NaCl-type ThGe(100) covered by orthorhombic TiSi(210) by ML-r2SCAN+rVV10 (remark: this method failed a lab check) -> work of separation W_sep 1.99 J m⁻²
cubic Si(111) covered by cubic ZnS(110), lattice match 2 by ML-r2SCAN+rVV10 (remark: this method failed a lab check) -> work of separation W_sep 1.48 J m⁻²
cubic GaSb(110) covered by cubic SrF2(111) by ML-r2SCAN+rVV10 (remark: this method failed a lab check) -> work of separation W_sep 0.33 J m⁻²
P-62m TaN(10-11) on P21/c TaON(11-1) by ML-r2SCAN+rVV10 (remark: this method failed a lab check) -> work of separation W_sep 2.80 J m⁻²
P4/nmm LaOF(101) on P-3m1 MgAl2C2(10-11) by ML-r2SCAN+rVV10 (remark: this method failed a lab check) -> work of separation W_sep 0.98 J m⁻²
SiO2(100) (I-42d) covered by rutile IrO2(100) by ML-r2SCAN+rVV10 (remark: this method failed a lab check) -> work of separation W_sep 2.75 J m⁻²
trigonal CuScS2(11-20) covered by tetragonal AgInSe2(110) by ML-r2SCAN+rVV10 (remark: this method failed a lab check) -> work of separation W_sep 0.75 J m⁻²
cubic YMg(110) covered by orthorhombic FeAl6(100) by ML-r2SCAN+rVV10 (remark: this method failed a lab check) -> work of separation W_sep 2.36 J m⁻²
orthorhombic CrB(010) covered by 4H-CdBr2(0001) [4H polytype] by ML-r2SCAN+rVV10 (remark: this method failed a lab check) -> work of separation W_sep 0.95 J m⁻²
tetragonal BaTiO3(100) covered by C15 YNi2(111) by ML-r2SCAN+rVV10 (remark: this method failed a lab check) -> work of separation W_sep 2.91 J m⁻²
Pm-3m KZnF3(110) on R-3m KNdTe2(0001), fit 3 by ML-r2SCAN+rVV10 (remark: this method failed a lab check) -> work of separation W_sep 0.28 J m⁻²
cubic Si(111) covered by trigonal Ti2O(0001), lattice match 2 by ML-r2SCAN+rVV10 (remark: this method failed a lab check) -> work of separation W_sep 3.88 J m⁻²
orthorhombic SnS(100) covered by fcc Pd(100) by ML-r2SCAN+rVV10 (remark: this method failed a lab check) -> work of separation W_sep 2.00 J m⁻²
monoclinic Bi2In4S9(001) covered by TiSi2(010) (Cmcm) by ML-r2SCAN+rVV10 (remark: this method failed a lab check) -> work of separation W_sep 1.71 J m⁻²
cubic Ir(100) covered by cubic CoSi2(111), lattice match 2 by ML-r2SCAN+rVV10 (remark: this method failed a lab check) -> work of separation W_sep 5.04 J m⁻²
tetragonal CdSnAs2(110) covered by SiO2(100) (I-42d) by ML-r2SCAN+rVV10 (remark: this method failed a lab check) -> work of separation W_sep 1.49 J m⁻²
cubic ZrMo2(111) covered by MoSi2-type OsAl2(001) by ML-r2SCAN+rVV10 (remark: this method failed a lab check) -> work of separation W_sep 4.45 J m⁻²
bcc Mo(100) covered by trigonal MgBr2(0001) by ML-r2SCAN+rVV10 (remark: this method failed a lab check) -> work of separation W_sep 0.57 J m⁻²
monoclinic Te2O5(001) covered by fcc Au(111) by ML-r2SCAN+rVV10 (remark: this method failed a lab check) -> work of separation W_sep 0.54 J m⁻²
hexagonal AgCoO2(10-10) covered by orthorhombic Pb3O4(110) by ML-r2SCAN+rVV10 (remark: this method failed a lab check) -> work of separation W_sep 0.60 J m⁻²
cubic InAs(110) covered by cubic RuAl(110), lattice match 2 by ML-r2SCAN+rVV10 (remark: this method failed a lab check) -> work of separation W_sep 2.20 J m⁻²
orthorhombic MoP2(010) covered by pyrochlore La2Sn2O7(100), lattice match 2 by ML-r2SCAN+rVV10 (remark: this method failed a lab check) -> work of separation W_sep 1.57 J m⁻²
P3121 Te(10-10) on Pbam Pb3O4(110) by ML-r2SCAN+rVV10 (remark: this method failed a lab check) -> work of separation W_sep 0.28 J m⁻²
orthorhombic NiSi(011) covered by orthorhombic BaPd(111) by ML-r2SCAN+rVV10 (remark: this method failed a lab check) -> work of separation W_sep 2.16 J m⁻²
monoclinic MnPS3(001) covered by β-PbF2(110) by ML-r2SCAN+rVV10 (remark: this method failed a lab check) -> work of separation W_sep 0.25 J m⁻²
antiperovskite Ti3InN(111) covered by cubic Sc3InN(111), lattice match 4 by ML-r2SCAN+rVV10 (remark: this method failed a lab check) -> work of separation W_sep 4.24 J m⁻²
orthorhombic ZnSiN2(120) covered by hexagonal Ti(0001) by ML-r2SCAN+rVV10 (remark: this method failed a lab check) -> work of separation W_sep 3.95 J m⁻²
tetragonal BaTiO3(100) covered by rhombohedral PdCoO2(01-15) by ML-r2SCAN+rVV10 (remark: this method failed a lab check) -> work of separation W_sep 1.93 J m⁻²
tetragonal BaSrTi2O6(100) [perovskite (110)] covered by cubic Mo3Ga(110) by ML-r2SCAN+rVV10 (remark: this method failed a lab check) -> work of separation W_sep 2.16 J m⁻²
triclinic In4Sn3O12(100) covered by bcc Na(110) by ML-r2SCAN+rVV10 (remark: this method failed a lab check) -> work of separation W_sep 1.97 J m⁻²
Pnma SrGd2O4(001) on Ibam SiSe2(010) by ML-r2SCAN+rVV10 (remark: this method failed a lab check) -> work of separation W_sep 0.33 J m⁻²
orthorhombic BaTiO3(100) covered by C15 HfMo2(100) by ML-r2SCAN+rVV10 (remark: this method failed a lab check) -> work of separation W_sep 3.22 J m⁻²